Estimated by a model fitted to DFT

Q: What does ML-HSE06 give for Mg on B's site next to Nb on B's site in cubic BN (remark: shallow levels aren't counted)?
A: The transition level above valence band (0/-1) is 4.41 eV.

Q: What does ML-HSE06 give for the B_Hf-Ga_Hf pair in HfZrO4 (Pc) (an ordered alloy) (remark: shallow levels aren't counted)?
A: The transition level above valence band (-2/-4) is 5.25 eV.

Q: What does ML-estimated HSE06 give for Be at a Hf site paired with an O atom at an interstitial site in HfO2 (Pca21) (remark: shallow levels aren't counted)?
A: The ε(+1/0) above the valence band maximum is 1 eV.

Task: estimate the ML-estimated HSE06 result for Al substituting for Cu paired with interstitial H at nearest-neighbour distance in cuprite (Cu2O) (remark: shallow levels aren't counted).
Answer: transition level above valence band (+2/+1) 0.08 eV

Task: estimate the ML-estimated HSE06 result for substitutional F on the O sublattice beside C replacing a La atom in hexagonal La2O3 (P-3m1) (remark: shallow levels aren't counted).
Answer: thermodynamic charge transition level (+4/+3) from the valence band 0.29 eV

Task: estimate the estimated HSE06 result for Bi on C's site next to interstitial vanadium (V, which isn't a vacancy) in 4H-SiC (P63mc) (remark: shallow levels aren't counted).
Answer: (0/1-) CTL above the VBM 2.88 eV

Task: estimate the ML-predicted HSE06 result for a complex of substitutional silver on the germanium sublattice and gallium replacing a germanium atom in rutile GeO2 (remark: shallow levels aren't counted).
Answer: transition level above valence band (-3/-4) 2.53 eV

Task: estimate the ML-HSE06 result for the 1NN complex of the N-on-O substitution with the Sn-on-Zr substitution in monoclinic ZrO2 (remark: shallow levels aren't counted).
Answer: thermodynamic +3/+2 level above the valence band 1.7 eV

Q: What does ML-HSE06 give for a complex of the S-on-O substitution and the F_O substitutional defect at nearest-neighbour separation in rock-salt MgO (remark: shallow levels aren't counted)?
A: The ε(+3/+1) above the valence band maximum is 0.24 eV.

Task: estimate the surrogate HSE06 result for a complex of I on the O site and the Zn vacancy in B4 ZnO (remark: shallow levels aren't counted).
Answer: transition level for +2/+1 relative to the VBM 0.45 eV

Task: estimate the ML-HSE06 result for the Br_O-Ni_Sc pair in cubic Sc2O3 (Ia-3) (remark: shallow levels aren't counted).
Answer: thermodynamic 0/-1 level above the valence band 4.49 eV

Q: What does surrogate HSE06 give for the Ga_Ge substitutional defect paired with Cl substituting for Ge at nearest-neighbour distance in Ge-I (remark: shallow levels aren't counted)?
A: The +1/0 ionization level above the VBM is 0.49 eV.

Task: estimate the estimated HSE06 result for C on N's site next to interstitial K in wurtzite GaN (P63mc) (remark: shallow levels aren't counted).
Answer: position of the +1/0 level above the VBM 0.38 eV

Task: estimate the estimated HSE06 result for Pt occupying one Si site paired with an interstitial Mn atom at nearest-neighbour distance in diamond cubic Si (Fd-3m) (remark: shallow levels aren't counted).
Answer: location of ε(+1/0) above the valence band edge 0.67 eV

Q: What does ML-estimated HSE06 give for substitutional Ag on the Ga sublattice paired with Si replacing a Ga atom in monoclinic Ga2O3 (remark: shallow levels aren't counted)?
A: The ε(0/-1) − E_V is 1.64 eV.

Task: estimate the ML-predicted HSE06 result for one Ag atom in place of a host Ge atom and substitutional Sn on the Ge site side by side in SiGe, ordered as zinc blende (the real alloy is random) (remark: shallow levels aren't counted).
Answer: transition level above valence band (0/-1) 0.45 eV

Task: estimate the ML-HSE06 result for a Cu_i interstitial paired with interstitial F in θ-Al2O3 (remark: shallow levels aren't counted).
Answer: transition level for +2/+1 relative to the VBM 1.01 eV

Task: estimate the ML-predicted HSE06 result for Ti on Si's site next to interstitial C in β-Si3N4 (remark: shallow levels aren't counted).
Answer: thermodynamic -2/-3 level above the valence band 5.27 eV

Task: estimate the ML-estimated HSE06 result for a nearest-neighbor pair of an extra, interstitial O atom and substitutional Te on the C sublattice in diamond (remark: shallow levels aren't counted).
Answer: ε(0/-1) − E_V 4.47 eV

Q: What does ML-predicted HSE06 give for a complex of Ca at an In site and substitutional N on the O sublattice in bixbyite In2O3 (Ia-3) (remark: shallow levels aren't counted)?
A: The transition level above valence band (+3/+2) is 1.23 eV.

Q: What does ML-predicted HSE06 give for a single Re atom replacing Si with the B_Si substitutional defect as its nearest neighbour in low quartz (SiO2) (remark: shallow levels aren't counted)?
A: The position of the -1/-2 level above the VBM is 7.23 eV.

Q: What does estimated HSE06 give for substitutional tellurium on the nitrogen sublattice next to an extra, interstitial sodium atom in wurtzite AlN (remark: shallow levels aren't counted)?
A: The +3/+2 level relative to the VBM is 0.14 eV.

Q: What does ML-HSE06 give for Si on Ti's site next to interstitial N in anatase TiO2 (remark: shallow levels aren't counted)?
A: The transition level above valence band (+5/+3) is 1.57 eV.

Task: estimate the ML-predicted HSE06 result for a hafnium atom occupying an yttrium site paired with a Ni_i interstitial in cubic Y2O3 (Ia-3) (remark: shallow levels aren't counted).
Answer: (+2/+1) level measured from the valence band maximum 2.77 eV